# Predictions of a model fitted to DFT (not first-principles results)

ML-HSE06 hybrid DFT predicts that BaPoO3 (Pna21, #33) has a predicted energy gap of 3.00 eV.
ML-r2SCAN meta-GGA gives In and Ti on each other's sites in Ti5In2N3 (R-3m) (charge: 0) an energy cost of swapping two nearby atoms of 3.45 eV.
ML-r2SCAN meta-GGA gives the (10-1) face of Ge2OS (P21/m, #11) a specific surface energy of 0.16 J m-2.
an ML model of a dielectric-dependent hybrid + SOC gives the Ba0.5Pb0.5Zr0.5Sn0.5O3–Ba0.5Pb0.5ZrO3 heterointerface on BaSnO3(001) (remark: this method failed a lab check) a VBM of the first layer relative to the second layer of -0.26 eV.
ML-r2SCAN+rVV10 predicts that a-In0.69Al0.2Zn0.11O1.445 (remark: a learned potential made the glass) has an energy of formation ΔEf of -2.04 eV per atom.
ML-r2SCAN meta-GGA gives a BiCu/amorphous HfSiO4 stack (remark: a learned potential made the glass) a work of separation W_sep without relaxation of 0.11 J m-2.
ML-r2SCAN with hybrid band edges gives amorphous B0.8Ti0.2O1.6/1L MoTe2 (remark: a learned potential made the glass; this method failed a lab check) a conduction band offset (insulator relative to the semiconductor) of 1.15 eV.
ML-r2SCAN meta-GGA predicts that the (10-10) face of AlCuSrSi2S7 (P31, #144) has an IP of 5.36 eV.
ML-r2SCAN+rVV10 gives Sr2Si2Bi (Cmmm, #65) a heat of formation of -0.65 eV per atom.
ML-r2SCAN meta-GGA gives the (0001) face of PtCo (P-6m2, #187) a r²SCAN adsorption energy of O of 0.78 eV.
ML-r2SCAN+rVV10 with HSE06 band edges gives P63mc CdSe(0001)B on P63/mmc SrIn2P2(0001) a VBM of the film relative to the substrate of -1.15 eV.
ML-r2SCAN+rVV10 predicts that amorphous Hf48Ti30Nb22 oxide (remark: a learned potential made the glass) has a modulus of elasticity of 123 GPa.